Neural-network predictions for known or invented materials.

Sc5Si3 on SiGe(110) / ML-r2SCAN meta-GGA / interfacial energy γ 0.46 J m⁻²
YIr2 on a ZnS (001) substrate / ML-r2SCAN meta-GGA / interfacial energy γ -0.12 J m⁻²
Ru2P on a F-terminated diamond (110) substrate / ML-r2SCAN meta-GGA / interfacial energy γ -3.34 J m⁻²
NiZn on a GaN (10-10) substrate / ML-r2SCAN meta-GGA / interfacial energy γ 1.62 J m⁻²
GdSi2 on an AlGaN2 (000-1) substrate / ML-r2SCAN meta-GGA / interfacial energy γ 0.37 J m⁻²
Lu on a H-terminated diamond (110) substrate / ML-r2SCAN meta-GGA / interfacial energy γ 0.29 J m⁻²
NiSb on SiGe(110) / ML-r2SCAN meta-GGA / interfacial energy γ 0.69 J m⁻²
In on a Cd2SeTe (001) substrate / ML-r2SCAN meta-GGA / interfacial energy γ 0.02 J m⁻²